Estimated by a model fitted to DFT

[ML-r2SCAN+rVV10] tantalum arsenide (001) deposited on Nb₃Al₂C(100): work of separation = 3.86 J/m²
[ML-r2SCAN+rVV10] P-3m1 SrMg2Sb2(0001) on R-3m RbLaO2(0001): work of separation = 0.24 J/m²
[ML-r2SCAN+rVV10] chromium monoboride (010) deposited on Ti₄O₅(001): work of separation = 2.98 J/m²
[ML-r2SCAN+rVV10] SrMg(100) deposited on NdHg(100): work of separation = 1.75 J/m²
[ML-r2SCAN+rVV10] niobium ditelluride (201̄) deposited on AlB2-type yttrium disilicide (101̄1): work of separation = 0.62 J/m²
[ML-r2SCAN+rVV10] Pt₃Ge(101) deposited on silicon diselenide (100) (remark: this method failed a lab check: work of separation): work of separation = 0.62 J/m²
[ML-r2SCAN+rVV10] scandium monogermanide (111) deposited on rhodium(110): work of separation = 4.05 J/m²
[ML-r2SCAN+rVV10] tin selenide (100) (Pnma) deposited on titanium dioxide (101) (P4₂/mnm): work of separation = 0.43 J/m²
[ML-r2SCAN+rVV10] TiAl(101) on Y-ended YB2(11−21) (aluminium diboride structure) (remark: this method has passed no lab check, and failed one on pairs that react): work of separation = 1.92 J/m²
[ML-r2SCAN+rVV10] PrPt₂(111) deposited on Ta₂GaC(0001): work of separation = 3.89 J/m²
[ML-r2SCAN+rVV10] Fm-3m NiSi2(111) on Pn-3m Cu2O(111) (remark: this method failed a lab check: work of separation): work of separation = 2.06 J/m²
[ML-r2SCAN+rVV10] P21/c MoO2(010) on R-3 CaPdF6(11-20) (remark: this method failed a lab check: work of separation): work of separation = 1.21 J/m²
[ML-r2SCAN+rVV10] fcc cobalt(111) deposited on TaRu(111): work of separation = 4.28 J/m²
[ML-r2SCAN+rVV10] strontium telluride (100) deposited on ruthenium monosilicide (100): work of separation = 1.48 J/m²
[ML-r2SCAN+rVV10] lanthanum vanadate (001) deposited on Ba₂ZrS₄(001): work of separation = 0.8 J/m²
[ML-r2SCAN+rVV10] lithium(110) deposited on osmium monosilicide (110) (remark: this method failed a lab check: work of separation): work of separation = 2.66 J/m²